Output of a DFT surrogate

ML-r2SCAN predicts that amorphous Fe73B21S6 (remark: a learned potential made the glass) has a ΔE_f of -0.03 eV/atom. ML-r²SCAN+rVV10 gives amorphous C61H32Ga7 at 2.151 g/cm³ (remark: a learned potential made the glass) a ΔE_f of 0.27 eV/atom. ML-r²SCAN+rVV10 predicts that amorphous Sn83P17 oxide (remark: a learned potential made the glass) has a ΔE_f of -1.83 eV/atom. ML-r²SCAN+rVV10 predicts that amorphous H22Ca41N16In21 at 1.978 g/cm³ (remark: a learned potential made the glass) has a ΔE_f of -0.60 eV/atom. ML-r²SCAN+rVV10 predicts that amorphous 49.1Al2O3–26.3La2O3–15.8BaO–8.8ZrO2 (mol%) (remark: a learned potential made the glass) has a ΔE_f of -3.43 eV/atom. ML-r²SCAN+rVV10 predicts that amorphous Si54N31C15 (1.960 g/cc) (remark: a learned potential made the glass) has a ΔE_f of -0.26 eV/atom. ML-r²SCAN+rVV10 predicts that amorphous 40GeO2–31HfO2–24PbO–5SiO2 (mol%) (remark: a learned potential made the glass) has a ΔE_f of -2.42 eV/atom. ML-r²SCAN+rVV10 gives amorphous Hf73Ni27 oxynitride with 43% N (remark: a learned potential made the glass) a ΔE_f of -2.48 eV/atom. ML-r²SCAN+rVV10 gives amorphous 45.7In2O3–44.8Al2O3–9.5SiO2 (mol%) (remark: a learned potential made the glass) a ΔE_f of -2.50 eV/atom. ML-r²SCAN+rVV10 gives amorphous Ge64Te36 (remark: a learned potential made the glass) a ΔE_f of 0.12 eV/atom. ML-r²SCAN+rVV10 gives amorphous Al60Ba21Si13Zr6 oxide (remark: a learned potential made the glass) a ΔE_f of -3.25 eV/atom. ML-r²SCAN+rVV10 predicts that amorphous 77.5ZrO2–12.6TiO2–4.7La2O3–5.2ZnO (mol%) (remark: a learned potential made the glass) has a ΔE_f of -3.58 eV/atom. ML-r²SCAN+rVV10 predicts that amorphous Si95C5 (2.368 g/cc) (remark: a learned potential made the glass) has a ΔE_f of 0.28 eV/atom. ML-r²SCAN+rVV10 gives amorphous As7Ge6Se79S8 (remark: a learned potential made the glass) a ΔE_f of 0.02 eV/atom. ML-r²SCAN+rVV10 gives amorphous Al56Bi27Ti17 oxide (remark: a learned potential made the glass) a ΔE_f of -2.74 eV/atom. ML-r²SCAN+rVV10 predicts that amorphous 35.1In2O3–37.8PbO–21.6ZnO–5.4TeO2 (mol%) (remark: a learned potential made the glass) has a ΔE_f of -1.63 eV/atom.